| Crystal | Symmetry | Theory | Remark | Result |
|---|---|---|---|---|
| titanium aluminide (001) (P4/mmm)/SnF3(100) (Fm-3m) | - | ML-r2SCAN+rVV10 with HSE06 band edges | this method failed a lab check | Ec − EF at the interface 0.85 eV |
| Al1 La1 Ni4(2 1 1) surface | I-42m | ML-r2SCAN | - | WF 3.62 eV |
| amorphous Si74N10B9Al7 oxide | - | ML-r2SCAN with HSE06's shift | a learned potential made the glass; this method failed a lab check | estimated Tauc-plot optical bandgap 6.94 eV |
| a-Al2O3 covered by Rh3W, with 2 interfacial O atoms per nm² | - | ML-r2SCAN | a learned potential made the glass | unrelaxed W_sep 1.84 J/m2 |